Surrogate-model predictions

{"compound": "ZrSiO4", "space_group": "I41/amd", "system": "Br migration by the interstitial mechanism, zircon-type, charge +1", "method": "ML-predicted DFT (r2SCAN)", "migration barrier [eV]": 0.28}
{"compound": "hexagonal lanthanum(III) oxide", "space_group": "P-3m1", "system": "vacancy-assisted diffusion of substitutional Si on O sites, +2 charge state", "method": "estimated hybrid DFT (HSE06)", "migration barrier [eV]": 1.63}
{"compound": "InGaAs2", "space_group": "P-4m2", "system": "Cr migration by the interstitial mechanism, ordered zinc-blende, charge +2", "method": "ML-predicted DFT (r2SCAN)", "migration barrier [eV]": 0.6}
{"compound": "Sc2O3", "space_group": "Ia-3", "system": "F migration by the interstitial mechanism, bixbyite, charge +1", "method": "ML-predicted DFT (r2SCAN)", "migration barrier [eV]": 2.19}
{"compound": "diamond-cubic carbon", "space_group": "Fd-3m", "system": "interstitial As diffusion, neutral", "method": "estimated DFT (r2SCAN)", "migration barrier [eV]": 4.21}
{"compound": "ZrO2", "space_group": "P21/c", "system": "Cr migration by the interstitial mechanism, monoclinic, charge 0", "method": "ML-estimated hybrid DFT (HSE06)", "migration barrier [eV]": 2.46}
{"compound": "wurtzite beryllia", "space_group": "P6₃mc", "system": "interstitial Se diffusion, neutral", "method": "ML-hybrid DFT (HSE06)", "migration barrier [eV]": 1.04}
{"compound": "Si", "space_group": "Fd-3m", "system": "Sn migration by the interstitial mechanism, diamond-cubic, charge -1", "method": "estimated DFT (r2SCAN)", "migration barrier [eV]": 0.79}
{"compound": "ordered zinc-blende GeSi", "space_group": "F-43m", "system": "interstitial Re diffusion, +2 charge state", "method": "ML-estimated hybrid DFT (HSE06)", "migration barrier [eV]": 1.48}
{"compound": "zinc-blende aluminum arsenide", "space_group": "F-43m", "system": "interstitial S diffusion, +2 charge state", "method": "surrogate DFT (r2SCAN)", "migration barrier [eV]": 1.25}
{"compound": "zircon-type hafnium orthosilicate", "space_group": "I4₁/amd", "system": "interstitial Mn diffusion, +3 charge state", "method": "ML-estimated hybrid DFT (HSE06)", "migration barrier [eV]": 0.74}
{"compound": "zinc-blende gallium antimonide", "space_group": "F-43m", "system": "interstitial Br diffusion, +1 charge state", "method": "estimated DFT (r2SCAN)", "migration barrier [eV]": 0.97}
{"compound": "wurtzite gallium(III) nitride", "space_group": "P6₃mc", "system": "vacancy-assisted diffusion of substitutional Nb on Ga sites, -2 charge state", "method": "surrogate DFT (r2SCAN)", "migration barrier [eV]": 2.5}
{"compound": "zinc-blende ZnTe", "space_group": "F-43m", "system": "vacancy-assisted diffusion of substitutional La on Zn sites, -1 charge state", "method": "ML-predicted DFT (r2SCAN)", "migration barrier [eV]": 1.64}
{"compound": "CdTe", "space_group": "F-43m", "system": "Nb migration by the vacancy mechanism, zinc-blende, on Cd's site, paired with a vacancy of Cd, charge +1", "method": "ML-DFT (r2SCAN)", "migration barrier [eV]": 1.52}
{"compound": "cuprite dicopper oxide", "space_group": "Pn-3m", "system": "interstitial As diffusion, +3 charge state", "method": "surrogate DFT (r2SCAN)", "migration barrier [eV]": 0.82}
{"compound": "wurtzite aluminum nitride", "space_group": "P6₃mc", "system": "interstitial C diffusion, neutral", "method": "ML-DFT (r2SCAN)", "migration barrier [eV]": 1.73}
{"compound": "zinc-blende gallium(III) phosphide", "space_group": "F-43m", "system": "interstitial Ru diffusion, +2 charge state", "method": "ML-DFT (r2SCAN)", "migration barrier [eV]": 1.38}
{"compound": "fcc copper", "space_group": "Fm-3m", "system": "vacancy-assisted diffusion of substitutional C on Cu sites", "method": "ML-estimated DFT (r2SCAN)", "migration barrier [eV]": 1}
{"compound": "HfO2", "space_group": "Pca21", "system": "Mn migration by the vacancy mechanism, polar orthorhombic, on Hf's site, paired with a vacancy of Hf, charge -4", "method": "ML-estimated hybrid DFT (HSE06)", "migration barrier [eV]": 2.67}
{"compound": "rutile germanium oxide", "space_group": "P4₂/mnm", "system": "interstitial Cr diffusion, +3 charge state", "method": "estimated DFT (r2SCAN)", "migration barrier [eV]": 1.49}
{"compound": "bulk 2H-tungsten diselenide", "space_group": "P6₃/mmc", "system": "interstitial Cr diffusion, +2 charge state", "method": "ML-estimated DFT (r2SCAN)", "migration barrier [eV]": 0.95}
{"compound": "garnet Y₃Al₅O₁₂", "space_group": "Ia-3d", "system": "interstitial Nb diffusion, +2 charge state", "method": "ML-hybrid DFT (HSE06)", "migration barrier [eV]": 1.43}
{"compound": "BN", "space_group": "F-43m", "system": "Nb migration by the interstitial mechanism, zinc-blende, charge +3", "method": "ML-predicted DFT (r2SCAN)", "migration barrier [eV]": 2.2}